# Machine-learning estimates (not first-principles results)

We ran ML-r²SCAN on strontium zinc tungstate (Sr$_2$ZnWO$_6$) (#139) and found that its ε$_∞$ is 4.44. We ran ML-r²SCAN+rVV10 on Mg2GeSiAs4 (I-4) and found that its effective mass of a hole (m*$_h$) is 0.47 m_0. We ran ML-HSE06 on CuV$_3$Sb$_2$Se$_2$ (#115) and found that its ε$_∞$ is 16.2. We ran ML-r²SCAN on PtMn2Al5 (I4/mmm) and found that its Drude plasma frequency is 3.84 eV.